Surrogate-model predictions

the W2C(101) (ζ-Fe2N structure)–TiN(001) interface was studied in estimated r2SCAN+rVV10 (remark: this method has passed no lab check, and failed one on pairs that react), where its ideal work of separation equals 3.05 J/m².
Within estimated r2SCAN+rVV10, an orthorhombic Y3Ge5(001)/tetragonal Mo2N(001) junction is found to have an ideal work of separation of 3.74 J/m².